Surrogate-model predictions

ML-estimated HSE06 run on beta-Si3N4, complex of Ga on the Si site and Mg substituting for Si (remark: shallow levels aren't counted) finished: energy of the +1/0 transition above the valence band top = 0 eV
ML-predicted HSE06 run on wurtzite GaN (P63mc), Fe at a site normally held by Ga as a nearest neighbour of substitutional I on the N site (remark: shallow levels aren't counted) finished: energy of the +2/+1 transition above the valence band top = 1.32 eV
surrogate HSE06 run on crystalline InGaZnO4, with Ga and Zn ordered in rows, zinc replacing a gallium atom beside tantalum in place of one indium atom (remark: shallow levels aren't counted) finished: transition level above valence band (+2/+1) = 0.07 eV
estimated HSE06 run on hexagonal boron nitride, Y atom occupying a B lattice site next to vanadium at an interstitial site (remark: shallow levels aren't counted) finished: transition level above valence band (+2/+1) = 2.15 eV
estimated HSE06 run on silicon, F_i-Na_i complex (remark: shallow levels aren't counted) finished: E(+2/0) − E_VBM = 0.32 eV
ML-predicted HSE06 run on Hf0.5Zr0.5O2 in hafnia's polar orthorhombic form, with Hf and Zr in alternate (001) planes, one Ba atom in place of a host Hf atom next to the Mn_i defect (remark: shallow levels aren't counted) finished: -2/-3 level relative to the VBM = 4.83 eV
ML-estimated HSE06 run on hexagonal La2O3, C on La's site next to F on O's site (remark: shallow levels aren't counted) finished: E(+3/+2) − E_VBM = 0.53 eV
ML-HSE06 run on anatase TiO2, substitutional Be on the Ti site directly beside a single Li interstitial (remark: shallow levels aren't counted) finished: thermodynamic +1/-1 level above the valence band = 1.15 eV
ML-HSE06 run on zinc-blende InP, nearest-neighbor pair of Zn at an In site and a Si_P substitution (remark: shallow levels aren't counted) finished: thermodynamic charge transition level (-1/-2) from the valence band = 0.52 eV
ML-HSE06 run on rhombohedral LaAlO3, Ca_La-Si_La pair (remark: shallow levels aren't counted) finished: ε(+3/+2) above the valence band maximum = 0.01 eV
surrogate HSE06 run on 2H-MoS2 (P63/mmc), Nb occupying one Mo site adjacent to substitutional Sn on the Mo site (remark: shallow levels aren't counted) finished: ε(-1/-2) referenced to the valence band edge = 0.62 eV
estimated HSE06 run on α-quartz SiO2, Ba_Si substitutional defect paired with the S-on-O substitution at nearest-neighbour distance (remark: shallow levels aren't counted) finished: transition level for +2/+1 relative to the VBM = 1.55 eV
surrogate HSE06 run on ZnTe (F-43m), nearest-neighbour configuration of a single N atom replacing Te and As on the Zn sublattice (remark: shallow levels aren't counted) finished: position of the 0/-2 level above the VBM = 1.56 eV
ML-predicted HSE06 run on zinc-blende ZnS (#216), complex of an aluminum-for-zinc substitution and interstitial vanadium (remark: shallow levels aren't counted) finished: ε(+1/0) − E_v = 2.67 eV
ML-predicted HSE06 run on diamond, Mn interstitial beside As replacing a C atom (remark: shallow levels aren't counted) finished: transition level above valence band (+2/+1) = 2.5 eV
estimated HSE06 run on zircon (ZrSiO4), magnesium substituting for zirconium paired with substitutional tungsten on the silicon sublattice (remark: shallow levels aren't counted) finished: transition level above valence band (-1/-2) = 4.91 eV